Surrogate-model predictions

| Crystal | Method | Remark | Work of separation [J/m²] |
|---|---|---|---|
| P-6m2 NbN(10-10) on Fm-3m CrN(100) | ML-estimated r2SCAN+rVV10 | this method failed a lab check: work of separation | 3.67 |
| c-BN(110)/RbErS2(0001) | ML-estimated r2SCAN+rVV10 | - | 0.33 |
| RuAl(111)/Al(111) | ML-estimated r2SCAN+rVV10 | - | 5.22 |
| I4/mcm Zr2Ni(101) on Pm-3m MgAg(100) | ML-estimated r2SCAN+rVV10 | - | 2.74 |
| P4/nmm InBi(102) on Cmcm Zr3AlN(021) | ML-estimated r2SCAN+rVV10 | - | 2.18 |
| YbPd(110)/InTaO4(010) | ML-estimated r2SCAN+rVV10 | this method failed a lab check: work of separation | 2.13 |
| LaPb3(100)/AlB2(10-12) | ML-estimated r2SCAN+rVV10 | - | 1.95 |
| V2C(010)/YAlO3(110) | ML-estimated r2SCAN+rVV10 | this method failed a lab check: work of separation | 2.53 |
| PtSn2(111)/hexagonal MoS2(0001) | ML-estimated r2SCAN+rVV10 | this method failed a lab check: work of separation | 0.43 |
| Cmcm ZrGe2(001) on I41/a HfGeO4(103) | ML-estimated r2SCAN+rVV10 | this method failed a lab check: work of separation | 1.68 |
| Mo3Ge(100)/BaGeF6(10-10) | ML-estimated r2SCAN+rVV10 | this method failed a lab check: work of separation | 0.87 |
| Imm2 Cu2GeTe3(121) on Pnma NiGe(001) | ML-estimated r2SCAN+rVV10 | - | 1.25 |
| PaN(111)/MgH2(100) | ML-estimated r2SCAN+rVV10 | this method failed a lab check: work of separation | 2.01 |
| P63/mmc Mg(0001) on R-3m RbDyS2(0001) | ML-estimated r2SCAN+rVV10 | this method failed a lab check: work of separation | 0.19 |
| rhombohedral Al2O3(01-12)/Na3Sb(10-10) | ML-estimated r2SCAN+rVV10 | - | 0.71 |
| CoGa(110)/Sc2O3(110) | ML-estimated r2SCAN+rVV10 | this method failed a lab check: work of separation | 0.98 |
| MoSi2(101)/VNi3(101) | ML-estimated r2SCAN+rVV10 | - | 4.67 |
| ZrO2(−111) (baddeleyite structure) covered by Ca(111) | ML-estimated r2SCAN+rVV10 | this method failed a lab check: a work of adhesion's change between two substrates | 1.31 |
| P4/mmm TiAlN2(001) [rock salt (100)] on P63mc InN(10-10) | ML-estimated r2SCAN+rVV10 | this method failed a lab check: work of separation | 2.5 |
| Cr(100)/RbGeI3(100) | ML-estimated r2SCAN+rVV10 | this method failed a lab check: work of separation | 1.18 |
| P-62m TaN(11-20) on Im-3m Mo(100) | ML-estimated r2SCAN+rVV10 | - | 3.93 |
| TiIr3(110)/KrF2(101) | ML-estimated r2SCAN+rVV10 | this method failed a lab check: work of separation | 4.59 |
| Mg(0001)/CuMnAs(001) | ML-estimated r2SCAN+rVV10 | - | 2.43 |
| BaTe3(100)/Cu3TaSe4(110) | ML-estimated r2SCAN+rVV10 | - | 0.79 |
| HoS(100)/TiSe(10-10) | ML-estimated r2SCAN+rVV10 | - | 0.82 |
| HfGe2(010)/CuMnAs(100) | ML-estimated r2SCAN+rVV10 | - | 2.4 |
| Nb2O5(111) (B-type pentoxide type) covered by CuZn(110) | ML-estimated r2SCAN+rVV10 | this method failed a lab check: a work of adhesion's change between two substrates | 0.69 |
| WB2(0001)/TaC(100) | ML-estimated r2SCAN+rVV10 | - | 4.32 |
| Fe(110)/RbLuO2(10-14) | ML-estimated r2SCAN+rVV10 | this method failed a lab check: work of separation | 0.84 |
| Pnma PdSi(101) on P63/mmc ScTe(10-10) | ML-estimated r2SCAN+rVV10 | - | 1.03 |
| TmIn3(100)/NdPt2(110) | ML-estimated r2SCAN+rVV10 | - | 2.91 |
| Nb5N6(10-10)/LaZn5(10-10) | ML-estimated r2SCAN+rVV10 | - | 2.79 |